Estimates from a network trained on simulations (not simulated directly).

With ML-r2SCAN+U+rVV10, we obtain for Ni(YF4)2 (C2/c, No. 15) a frequency of the highest phonon mode of 588 1/cm.
Calculations on Ag5CoF4 (Cm, No. 8) with ML-DFT (r2SCAN) yield a frequency of the highest phonon mode of 401 1/cm.
Calculations on La7NbIn10O28 (P2/c, No. 13) with ML-DFT (r2SCAN) yield a frequency of the highest phonon mode of 721 1/cm.
Calculations on ZnCuFe4O8 (C2/m, No. 12) with ML-r2SCAN+U yield a frequency of the highest phonon mode of 684 1/cm.
With ML-DFT (r2SCAN), we obtain for Cr2GaNi2S8 (I4mm, No. 107) a frequency of the highest phonon mode of 435 1/cm.
With ML-DFT (r2SCAN), we obtain for CuScSnS3 (P21/m) a frequency of the highest phonon mode of 349 1/cm.
Calculations on Sr2Ta2Te2O11 (Pc, No. 7) with ML-DFT (r2SCAN) yield a frequency of the highest phonon mode of 920 1/cm.
With ML-DFT (r2SCAN), we obtain for Hf7Zr4TiP16 (Cmcm) a frequency of the highest phonon mode of 388 1/cm.
Calculations on Ca2Pt3O8 (C2/m, No. 12) with ML-DFT (r2SCAN) yield a frequency of the highest phonon mode of 677 1/cm.
With ML-r2SCAN+rVV10, we obtain for Ge2Se3O (Cm, No. 8) a frequency of the highest phonon mode of 764 1/cm.
With ML-DFT (r2SCAN), we obtain for CsSiSn3TeAs7 (C2/m) a frequency of the highest phonon mode of 397 1/cm.
With ML-DFT (r2SCAN), we obtain for SrMg2F6 (I4/mmm, No. 139) a frequency of the highest phonon mode of 584 1/cm.